ML-r2SCAN meta-GGA gives TaBa on amorphous SiO2 (remark: a learned potential made the glass) an ideal work of separation with unrelaxed surfaces of 2.50 J/m2.
ML-r2SCAN meta-GGA gives CaIrF6(01-12) surface (No. 148) (from the bulk band edges) an ionization potential (IP) of 7.08 eV.
ML-r2SCAN meta-GGA predicts that the (110) surface of Cu2NbTe3 (Cmc21) has a vacuum work function of 4.67 eV.
ML-r2SCAN with HSE06's shift gives amorphous Si23.6Ge7.4Al2.7O66.2 (remark: a learned potential made the glass; this method failed a lab check) an estimated Tauc-plot optical bandgap of 5.90 eV.
ML-r2SCAN meta-GGA gives LiAgPdCl6 (P-31c) an effective mass of holes of 1.90 m_e.
ML-HSE06 hybrid DFT gives a substitutional carbon impurity at the phosphorus site in FeP4 (No. 14) (remark: further charges may be stable) an E(+1/0) - E_VBM of 0.44 eV.
an ML model of the study of adsorption in HSE06 (starting from r2SCAN+rVV10's structures) predicts that BaIrP(010) surface (No. 64) has an Ead of O using HSE06 of -0.58 eV.
ML-r2SCAN+rVV10 predicts that TaAs(103)/TaO2(100) (remark: this method failed a lab check) has a work of separation per unit area of 1.20 J/m2.
ML-r2SCAN with HSE06 band edges gives an oxygen vacancy defect in MgTiO3 (No. 63) (optimal growth conditions for forming the defect) (remark: further charges may be stable) a formation energy for EF in the middle of the band gap of -2.07 eV.
ML-r2SCAN meta-GGA gives a neutral oxygen vacancy defect in LaSc3O6 (No. 206) (O-rich conditions) a defect formation enthalpy ΔHf of 6.51 eV.
ML-r2SCAN+rVV10 gives Ni(001) deposited on MnP-type NiGe(210) (remark: this method failed a lab check) an interface separation energy of 3.33 J/m2.
ML-HSE06 hybrid DFT predicts that ordered AlTe0.75S0.25 (No. 186) has a high-frequency relative permittivity of 6.58.
ML-r2SCAN+rVV10 predicts that Ge4S5 (No. 164) has a plasma frequency of 2.83 eV.
ML-r2SCAN meta-GGA gives La3Ga3Ge(110) surface (No. 44) a vacuum work function of 3.27 eV.
ML-r2SCAN meta-GGA gives amorphous CoZrP (atomic ratio Co:Zr:P = 80:12:8) (remark: a learned potential made the glass) a ΔEf of -0.10 eV atom⁻¹.
ML-r2SCAN meta-GGA predicts that ScLaPd6B(331) surface (No. 216) has a surface energy σ of 1.36 J/m2.
ML-r2SCAN meta-GGA predicts that Mn4Al6Co3Si4 (No. 119) has a formation enthalpy of -0.33 eV atom⁻¹.
an ML model of a dielectric-dependent hybrid+SOC predicts that β-Al0.75In0.25GaO3/β-Al0.75Ga1.25O3 on β-Al0.25In0.25Ga1.5O3(010) (remark: this method failed a lab check) has a valence band offset (first layer relative to the second layer) of -0.02 eV.
ML-r2SCAN+rVV10 gives Li2O(111)/W5Si3(101) (remark: this method failed a lab check) a work of separation per unit area of 1.47 J/m2.
ML-r2SCAN+rVV10 predicts that the (10-17) surface of Ti3In2N2 (R-3m) has a vacuum work function of 3.78 eV.
ML-RPBE gives AgZn2InS4(101) surface (No. 121) an energy of nitrogen adsorption with the revised Perdew–Burke–Ernzerhof (RPBE) functional of 2.58 eV.
ML-r2SCAN with HSE06 band edges predicts that a substitutional germanium impurity at the yttrium site in YAl3(BO3)4 (No. 155) (remark: further charges may be stable) has an E(+1/0) - E_VBM of 3.25 eV.
ML-r2SCAN with HSE06 band edges predicts that a substitutional silicon impurity at the sulfur site in HgBeS2 (No. 33) (optimal growth conditions for forming the defect) (remark: further charges may be stable) has a formation energy for EF in the middle of the band gap of 3.76 eV.
ML-r2SCAN+rVV10 with HSE06 band edges gives a substitutional sodium impurity at the calcium site in anti-K2NiF4-type Ca4Bi2O (optimal growth conditions for forming the defect) (remark: further charges may be stable) a formation energy for EF in the middle of the band gap of -0.26 eV.
ML-HSE06 hybrid DFT gives Hf4ScCo4N8 (No. 36) an estimated band-gap energy of 0.16 eV.
ML-r2SCAN+rVV10 predicts that amorphous Ta16.1La8.5Y4.3Si3.9O67.2 (remark: a learned potential made the glass) has a mass per unit volume of 6.70 g/cm³.
ML-r2SCAN+rVV10 with HSE06 band edges predicts that the RuO2(110)/cubic GeTe(111) contact (remark: this method failed a lab check) has an n-type barrier height of 0.44 eV.
ML-r2SCAN with hybrid band edges predicts that the a-Ta0.8Tb0.2O2.3/GaN interface (remark: a learned potential made the glass; this method failed a lab check; 4f levels left out) has a conduction band offset (insulator relative to the semiconductor) of 1.44 eV.
ML-r2SCAN+U predicts that K8AcCe2UCr2O16 (Pmmm) has a rigidity modulus of 47.1 GPa.
ML-HSE06+SOC gives GaSb/AlAs0.1875Sb0.8125 on a (110) Hg0.25Mg0.75Se substrate (remark: this method failed a lab check) a conduction band offset (second layer relative to the first layer) of 0.07 eV.
ML-r2SCAN+rVV10 gives NbIrW4 (No. 31) a plasma frequency of 4.71 eV.
an ML model of a dielectric-dependent hybrid+SOC predicts that SrTi0.75Ge0.25O3/AgTaO3 on a (001) SrTiO3 substrate (remark: this method failed a lab check) has a conduction band offset (second layer relative to the first layer) of 0.05 eV.